Estimates for ideal, clean interfaces

[estimated r2SCAN+rVV10] Fm-3m cesium hexachloroplumbate(IV) (110) deposited on P63/mmc lithium peroxide (11-20): interfacial work of separation = 0.63 J m⁻²
[estimated r2SCAN+rVV10] Im-3m potassium (111) deposited on Fddd titanium disilicide (010): interfacial work of separation = 1.08 J m⁻²
[estimated r2SCAN+rVV10] R-3c chromia (0001) deposited on Fm-3m magnesium stannide (111): interfacial work of separation = 2.86 J m⁻²
[estimated r2SCAN+rVV10] P4/nmm lead chlorofluoride (001) deposited on Fddd indium oxyfluoride (101): interfacial work of separation = 0.45 J m⁻²
[estimated r2SCAN+rVV10] P-3m1 tantalum hemicarbide (10-10) deposited on R-3c chromia (10-11) (remark: this method failed a lab check: work of separation): interfacial work of separation = 3.84 J m⁻²
[estimated r2SCAN+rVV10] P63/mmc rhenium (0001) deposited on Fm-3m cesium zirconium chloride (111) (remark: this method failed a lab check: work of separation): interfacial work of separation = 0.4 J m⁻²
[estimated r2SCAN+rVV10] I41/amd indium sulfide (001) deposited on Fm-3m rubidium fluoride (100): interfacial work of separation = 0.54 J m⁻²
[estimated r2SCAN+rVV10] P4/mcc niobium tetratelluride (100) deposited on F-43m ScPtSb (110) (remark: this method failed a lab check: work of separation): interfacial work of separation = 1.12 J m⁻²